{"compound": "FeCrTe4", "space_group": "P-1", "system": "one chromium and one iron atom with their lattice sites swapped, charge: 0", "method": "ML-DFT (r2SCAN)", "energy required to interchange two atoms on nearby lattice sites [eV]": 0.23}
{"compound": "CaGa2", "space_group": "P6_3/mmc", "system": "one gallium and one calcium atom with their lattice sites swapped, charge: 0", "method": "ML-DFT (r2SCAN)", "energy required to interchange two atoms on nearby lattice sites [eV]": 3.17}
{"compound": "La3Ru2Pt3Tl", "space_group": "Amm2", "system": "one ruthenium and one thallium atom with their lattice sites swapped, charge: 0", "method": "ML-DFT (r2SCAN)", "energy required to interchange two atoms on nearby lattice sites [eV]": 0.62}
{"compound": "La2MoTe3O12", "space_group": "Pnma", "system": "one molybdenum and one tellurium atom with their lattice sites swapped, charge: 0", "method": "ML-r2SCAN+rVV10", "energy required to interchange two atoms on nearby lattice sites [eV]": 1.20}
{"compound": "BiNiO3", "space_group": "Pnma", "system": "Bi and Ni on each other's sites, charge: 0", "method": "ML-r2SCAN+U", "energy required to interchange two atoms on nearby lattice sites [eV]": 2.02}
{"compound": "AlWO3", "space_group": "R-3", "system": "W and Al on each other's sites, charge: 0", "method": "ML-DFT (r2SCAN)", "energy required to interchange two atoms on nearby lattice sites [eV]": 1.68}
{"compound": "Pb5Po2Te2", "space_group": "P4/nmm", "system": "Pb and Po on each other's sites, charge: 0", "method": "ML-DFT (r2SCAN)", "energy required to interchange two atoms on nearby lattice sites [eV]": 1.21}
{"compound": "Tl6Cr5Fe6Cu4Te6S12", "space_group": "C2/m", "system": "one thallium and one copper atom with their lattice sites swapped, charge: 0", "method": "ML-r2SCAN+rVV10", "energy required to interchange two atoms on nearby lattice sites [eV]": 1.55}
{"compound": "Sc2W3Ge4", "space_group": "P2_1/c", "system": "one germanium and one scandium atom with their lattice sites swapped, charge: 0", "method": "ML-DFT (r2SCAN)", "energy required to interchange two atoms on nearby lattice sites [eV]": 3.25}
{"compound": "Mg2CdO3", "space_group": "Immm", "system": "Mg and Cd on each other's sites, charge: 0", "method": "ML-r2SCAN+U", "energy required to interchange two atoms on nearby lattice sites [eV]": -0.28}
{"compound": "Ti3SnO8", "space_group": "Immm", "system": "one tin and one titanium atom with their lattice sites swapped, charge: 0", "method": "ML-DFT (r2SCAN)", "energy required to interchange two atoms on nearby lattice sites [eV]": -0.26}
{"compound": "MnGa2Se2S2", "space_group": "P1", "system": "one manganese and one selenium atom with their lattice sites swapped, charge: 0", "method": "ML-DFT (r2SCAN)", "energy required to interchange two atoms on nearby lattice sites [eV]": 4.23}
{"compound": "Ni2TiMg", "space_group": "Fm-3m", "system": "one magnesium and one nickel atom with their lattice sites swapped, charge: 0", "method": "ML-DFT (r2SCAN)", "energy required to interchange two atoms on nearby lattice sites [eV]": 1.48}
{"compound": "Co2PtGa3", "space_group": "P4/mmm", "system": "one cobalt and one platinum atom with their lattice sites swapped, charge: 0", "method": "ML-DFT (r2SCAN)", "energy required to interchange two atoms on nearby lattice sites [eV]": 0.12}
{"compound": "trinickel aluminide", "space_group": "Pnma", "system": "one aluminum and one nickel atom with their lattice sites swapped, charge: 0", "method": "ML-DFT (r2SCAN)", "energy required to interchange two atoms on nearby lattice sites [eV]": 0.93}
{"compound": "MoMn2B4", "space_group": "Immm", "system": "one manganese and one molybdenum atom with their lattice sites swapped, charge: 0", "method": "ML-DFT (r2SCAN)", "energy required to interchange two atoms on nearby lattice sites [eV]": 0.88}